Neural-network predictions for real and hypothetical materials.

1. La5In5Cu3Ag5Au2 (F-43m): ML-r2SCAN bulk resistivity at room temperature 92 μΩ cm
2. Li2ZnAl (F-43m): ML-r2SCAN bulk resistivity at room temperature 7 μΩ cm
3. CoNi6Cu (No. 123): ML-r2SCAN bulk resistivity at room temperature 3.1 μΩ cm
4. YC6 (No. 47): ML-r2SCAN bulk resistivity at room temperature 16 μΩ cm
5. Zr2B3C2 (Cmmm): ML-PBEsol bulk resistivity at room temperature 16 μΩ cm
6. La8Zn2Ge (No. 12): ML-PBEsol bulk resistivity at room temperature 180 μΩ cm
7. HfBe2Sb2 (P-3m1): ML-PBEsol + spin-orbit coupling bulk resistivity at room temperature 25 μΩ cm
8. Ni13Pd2 (No. 2): ML-PBEsol + spin-orbit coupling bulk resistivity at room temperature 3.5 μΩ cm
9. Li8Pb3 (No. 166): ML-PBEsol + spin-orbit coupling bulk resistivity at room temperature 25 μΩ cm
10. Au12As (No. 148): ML-r2SCAN bulk resistivity at room temperature 19 μΩ cm
11. Y3CdN (Imma): ML-PBEsol bulk resistivity at room temperature 64 μΩ cm
12. ZrTa2C3 (No. 164): ML-r2SCAN bulk resistivity at room temperature 20 μΩ cm
13. CoAl3 (No. 62): ML-r2SCAN bulk resistivity at room temperature 38 μΩ cm
14. ZrTiSi4 (No. 38): ML-r2SCAN bulk resistivity at room temperature 21 μΩ cm
15. MgNiPt (P4322): ML-r2SCAN bulk resistivity at room temperature 17 μΩ cm
16. VFe6Sn (P4/mmm): ML-r2SCAN bulk resistivity at room temperature 27 μΩ cm
17. Cu4Te5Se (No. 59): ML-r2SCAN bulk resistivity at room temperature 84 μΩ cm
18. Sc4Ru3Sn (No. 166): ML-PBEsol bulk resistivity at room temperature 19 μΩ cm
19. DyNiCuP2 (No. 119): ML-r2SCAN bulk resistivity at room temperature 25 μΩ cm
20. ScPd2Sn (No. 225): ML-PBEsol + spin-orbit coupling bulk resistivity at room temperature 51 μΩ cm
21. Li3GdEr2Zn6Sn6 (No. 65): ML-r2SCAN bulk resistivity at room temperature 33 μΩ cm
22. CuNb2 (No. 164): ML-r2SCAN bulk resistivity at room temperature 30 μΩ cm
23. LaPt2P (No. 157): ML-PBEsol + spin-orbit coupling bulk resistivity at room temperature 59 μΩ cm
24. Y4CuTe4 (No. 225): ML-r2SCAN bulk resistivity at room temperature 65 μΩ cm